ML estimates (not calculations):

According to ML-r²SCAN+rVV10 with HSE06 band edges, an Al(001) coating on rock salt-type LiF(110) has an n-SBH of 4.96 eV. At the ML-r²SCAN+rVV10 with HSE06 band edges level, a Pd(111) coating on baryte-type BaSO4(001) shows an n-SBH of 4.71 eV. According to ML-r²SCAN+rVV10 with HSE06 band edges, a Co(0001) coating on HfO2(110) (polar orthorhombic hafnia type) has an n-SBH of 2.76 eV. According to ML-r²SCAN+rVV10 with HSE06 band edges, an Au(001) coating on lithiophosphate-type Li3PO4(110) has an n-SBH of 5.23 eV. According to ML-r²SCAN+rVV10 with HSE06 band edges, a Re(0001) coating on TiO2-terminated cubic perovskite-type SrTiO3(001) has an n-SBH of 0.29 eV. At the ML-r²SCAN+rVV10 with HSE06 band edges level, a Pt3Sn(111) coating on rock salt-type MgO(110) shows an n-SBH of 3.46 eV. At the ML-r²SCAN+rVV10 with HSE06 band edges level, an Ag(001) coating on K-terminated cubic perovskite-type KMgF3(001) shows an n-SBH of 5.30 eV. According to ML-r²SCAN+rVV10 with HSE06 band edges, Pt3Sn(111) on LaGaO3(120) (orthorhombic perovskite structure) has an n-SBH of 2.89 eV. At the ML-r²SCAN+rVV10 with HSE06 band edges level, a Pd(001) coating on SiC(110) (zinc blende type) shows an n-SBH of 0.94 eV. At the ML-r²SCAN+rVV10 with HSE06 band edges level, a Rh(111) coating on Ga2O3(010) (β-gallia type) shows an n-SBH of 1.39 eV. According to ML-r²SCAN+rVV10 with HSE06 band edges, a Ni(001) coating on orthorhombic perovskite-type CaTiO3(100) has an n-SBH of 0.25 eV. At the ML-r²SCAN+rVV10 with HSE06 band edges level, a Na(110) coating on fluorite-type ThO2(110) shows an n-SBH of 1.81 eV. According to ML-r²SCAN+rVV10 with HSE06 band edges, a V(110) coating on SiO2(111) (α-cristobalite type) has an n-SBH of 3.70 eV. At the ML-r²SCAN+rVV10 with HSE06 band edges level, a TiAl(101) coating on thortveitite-type Sc2Si2O7(110) shows an n-SBH of 1.50 eV. According to ML-r²SCAN+rVV10 with HSE06 band edges, Cu(111) on BaF2(110) (fluorite structure) has an n-SBH of 4.08 eV. At the ML-r²SCAN+rVV10 with HSE06 band edges level, Fe(110) on Sr-ended SrSnO3(010) (orthorhombic perovskite structure) shows an n-SBH of 0.02 eV.